Formula & Symmetry & System & Functional & Remark & Result \\
\hline
Ba(PF6)2 & P-4m2 & - & ML-r2SCAN and r2SCAN+rVV10 & - & ion-clamped dielectric constant 1.88 \\
K5TeSe2 & I4/m & - & ML-r2SCANh & without LO-TO splitting & highest-frequency Γ mode without LO–TO splitting 192 cm⁻¹ \\
CaMg8Cd3O12 & Pca21 & at 300 K & ML-DFT-r2SCAN & - & isotope-pure lattice thermal conductivity (LTC) 10.6 W/mK \\
Mg8BeZn3Hg4S16 & I-4 & Be on Mg's site, in the growth that favours it most & ML-r2SCAN with HSE06 band edges & further charges may be stable & formation energy for EF in the middle of the band gap 0.13 eV \\